README: all listed values are machine-learned estimates of what the stated method would give and should not be cited as calculations or measurements. Some random noise has been added.

For a system consisting of the Pd(111)/rock salt-type NbN(001) stack with H at a coverage of 0.27 ML between the layers (remark: not checked against measurements), the surrogate r2SCAN relaxed interfacial work of separation is about 1.9 J/m2.
In the surrogate HSE06 description of a defect pair in germanium with one Cu atom in place of a host Ge atom next to P on a host lattice site, the defect-pair binding energy (all species neutral, positive for attraction) is 1.1 eV.
The table lists the surrogate HSE06 capture energy (drop in energy on adding one neutral interstitial to the neutral cluster) for the Ga3V cluster in germanium with the Cr interstitial attached as 2.0 eV.
With the surrogate HSE06 functional, the neutral complex binding energy for Ru at an interstitial site adjacent to La occupying one Sn site in rutile SnO2 works out to 3.1 eV.
Here the binding energy (cost of moving the two defects far apart, all species neutral) for Sc2O3 containing substitutional Cr on the Sc site and the B interstitial as nearest neighbours is given by surrogate HSE06 as 1.32 eV.
In the surrogate r2SCAN+rVV10 description of the Al(001)-on-rock salt-type MgO(001) interface carrying a sheet density of 1.1e15 O atoms per cm² (remark: this method failed a lab check: a work of adhesion's change between two substrates), the work of separation after relaxation is 0.97 J/m2.
At the surrogate r2SCAN level, the segregation energy (minimum dopant energy over interface sites minus its energy within the semiconductor) for a single Cl interstitial placed at the Sr-on-Si(110) interface (remark: an idealized interface) is about -7.1 eV.
Evaluating the neutral-interstitial binding energy for one C atom in an interstitial position added to the vacancy-dopant cluster Sb4V in silicon with surrogate HSE06 gives 1.21 eV.
The best-site segregation energy (interface minus semiconductor interior) obtained with surrogate r2SCAN for the Se-on-Si substitution at the buried interface of Ta2B-covered Si(111) (remark: an idealized interface) is about -2.26 eV.
Note on NiAl(110) on ZrC(001) (rock salt structure) with B at 12.1 atoms per nm² trapped beneath the film (remark: this method has passed no lab check, and failed one on pairs that react): relaxed separation energy per unit area with surrogate r2SCAN+rVV10 is about 2.98 J/m2.
In the case of the nearest-neighbour configuration of P substituting for Si and an interstitial Ti atom in silicon, the binding energy (neutral pair relative to its separate neutral parts, positive if bound) from surrogate HSE06 is 0.8 eV.
The surrogate r2SCAN data give the interfacial segregation energy for the Lu/Si(001) interface with the N_Si substitutional defect (remark: an idealized interface) as -3.41 eV.
Q: What is the surrogate HSE06 pairwise binding energy for an interstitial Co atom and Te on the S sublattice on neighbouring sites in bulk 2H-MoS2 (remark: all defects neutral)? A: -0.1 eV.
If you need the pairing energy (isolated neutral defects minus neutral pair, positive if bound) for substitutional Ga on the Sn site and substitutional B on the Sn site on neighbouring sites in litharge-type SnO, surrogate HSE06 gives about 0.41 eV.
For a system consisting of the B interstitial as a nearest neighbour of Bi substituting for N in Si3N4, the surrogate HSE06 neutral-state binding energy is -0.54 eV.
The table lists the surrogate HSE06 pair binding strength (energy by which the neutral pair lies below its separate neutral constituents) for a defect pair in rutile TiO2 with As at a site normally held by O next to the Na interstitial as about 1.2 eV.
We report the surrogate HSE06 binding energy (drop in energy from two distant neutral defects to one neutral pair) for the first-neighbour pair formed by a single Sb atom replacing Ge and the Zr interstitial in SiGe, ordered as zinc blende (the real alloy is random) as 0.7 eV.
Surrogate r2SCAN puts the interface segregation energy (referenced to the dopant inside the semiconductor, negative if the best interface site attracts it) for N on a host lattice site at the interface of Ge(001) with an overlayer of Ni2Ga3 (remark: an idealized interface) at -1.37 eV.
